Learned estimates of DFT results for known or invented materials (not calculations).

With ML-r²SCAN+rVV10, we obtain for a Td-MoTe2 contact to ML MoSi2N4 a unrelaxed work of separation of 0.27 J/m².
With ML-DFT-r2SCAN, we obtain for the (110) surface of Mg4Ag3Ga (space group P4/mmm) a work function of 4.03 eV.
Calculations on Ca3InN3 (space group P21/c) with ML-DFT-r2SCAN yield a hole mass of 3.08 m_e.
With ML-r²SCAN+rVV10, we obtain for a (100)-oriented surface of BaTeSe3 (space group Pnma) (from the bulk band edges) an ionization potential of 4.92 eV.